Learned estimates of DFT results for real and hypothetical materials (not simulated directly).

1. orthorhombic ScPdPtAu (space group Pmmm): ML-r²SCAN cohesive energy with spin-orbit coupling 5.1 eV/atom
2. hexagonal Ca$_{5}$Mn$_{3}$IrAu$_{3}$ (space group P6$_{3}$/mcm): ML-r²SCAN cohesive energy with spin-orbit coupling 3.6 eV/atom
3. tetragonal MgZr$_{2}$Zn$_{6}$In$_{12}$Ga$_{3}$ (space group P-4m2): ML-r²SCAN cohesive energy with spin-orbit coupling 2.5 eV/atom
4. rhombohedral Rb$_{2}$HgInI$_{6}$ (space group R3): ML-r²SCAN+rVV10 cohesive energy with spin-orbit coupling 2.1 eV/atom
5. Y3Ni2IrAl3 (space group P-62m): ML-r²SCAN cohesive energy with spin-orbit coupling 5.0 eV/atom
6. Y4Cu2GeSe3 (space group R-3m): ML-r²SCAN+rVV10 cohesive energy with spin-orbit coupling 5.2 eV/atom
7. tetragonal Hf$_{3}$Ru$_{2}$Ir (space group I4mm): ML-r²SCAN cohesive energy with spin-orbit coupling 6.9 eV/atom
8. Sc8GeAs5 (space group I-4): ML-r²SCAN cohesive energy with spin-orbit coupling 4.9 eV/atom
9. orthorhombic Zr$_{3}$ZnCo$_{6}$CuPt$_{6}$ (space group Cmcm): ML-r²SCAN cohesive energy with spin-orbit coupling 5.3 eV/atom
10. tetragonal Tb$_{2}$PbO (space group P4/nmm): ML-r²SCAN cohesive energy with spin-orbit coupling 5.3 eV/atom
11. rhombohedral SrP$_{2}$Sb$_{2}$ (space group R-3m): ML-r²SCAN+rVV10 cohesive energy with spin-orbit coupling 3.4 eV/atom
12. hexagonal Lu$_{3}$Al$_{5}$Ge$_{3}$PtC$_{2}$ (space group P6$_{3}$/mmc): ML-r²SCAN cohesive energy with spin-orbit coupling 5.1 eV/atom
13. hexagonal Ba$_{2}$MgMnP$_{2}$ (space group P-6m2): ML-r²SCAN+rVV10 cohesive energy with spin-orbit coupling 3.8 eV/atom
14. tetragonal Ba$_{2}$IrInN (space group P4/mmm): ML-r²SCAN+rVV10 cohesive energy with spin-orbit coupling 4.3 eV/atom
15. Sc5Bi3S (space group P63/mcm): ML-r²SCAN cohesive energy with spin-orbit coupling 4.1 eV/atom
16. Zr2V4FePd6Pt9 (space group Cmm2): ML-r²SCAN cohesive energy with spin-orbit coupling 5.4 eV/atom
17. orthorhombic Hf$_{3}$RuP$_{2}$ (space group Immm): ML-r²SCAN cohesive energy with spin-orbit coupling 6.3 eV/atom
18. tetragonal Sc$_{2}$TaMn$_{2}$Al$_{6}$Ga (space group P4/mmm): ML-r²SCAN cohesive energy with spin-orbit coupling 4.2 eV/atom
19. orthorhombic HfZr$_{3}$Bi$_{4}$ (space group Pmmn): ML-r²SCAN+rVV10 cohesive energy with spin-orbit coupling 4.4 eV/atom
20. Sr4Zn8In2Ir3Rh3 (space group P3m1): ML-r²SCAN cohesive energy with spin-orbit coupling 3.3 eV/atom
21. hexagonal Sr$_{6}$Sn$_{2}$Ge (space group P-62m): ML-r²SCAN cohesive energy with spin-orbit coupling 2.9 eV/atom
22. tetragonal Rb$_{2}$BeSnO$_{4}$ (space group I-4): ML-r²SCAN cohesive energy with spin-orbit coupling 4.5 eV/atom
23. rhombohedral CaIn$_{2}$Sb$_{2}$ (space group R-3m): ML-r²SCAN+rVV10 cohesive energy with spin-orbit coupling 3.1 eV/atom
24. monoclinic Ta$_{2}$TiGa$_{2}$SiO$_{12}$ (space group P2$_{1}$): ML-r²SCAN cohesive energy with spin-orbit coupling 6.4 eV/atom